Crystal; Space group; Method; Energy of cohesion [eV per atom]
La5Si7; Pmm2, #25; ML-r2SCAN meta-GGA; 5.08
Ge5B6Mo3As10; I4/mmm, #139; ML-r2SCAN meta-GGA; 4.32
Al4MgGeP6; I-42d, #122; ML-r2SCAN meta-GGA; 3.97
Ag5HfLa6; Cmmm, #65; ML-r2SCAN meta-GGA; 3.85
Li2B4N5H; Pnma; ML-r2SCAN meta-GGA; 5.67
BeMg4PN5; P6_3, #173; ML-r2SCAN meta-GGA; 4.47
Mo2Sc6SeO; P3m1, #156; ML-r2SCAN meta-GGA; 5.00
Bi8C3O4N; R-3m; ML-r2SCAN meta-GGA; 3.72
Mn3YSi2; C2/m, #12; ML-r2SCAN meta-GGA; 4.37
Al7N6; R3m; ML-r2SCAN meta-GGA; 5.52
Lu13Fe3O24; C2, #5; ML-r2SCAN meta-GGA; 6.94
Pd2CuGa9Zn12Ra6; P1, #1; ML-r2SCAN meta-GGA; 2.46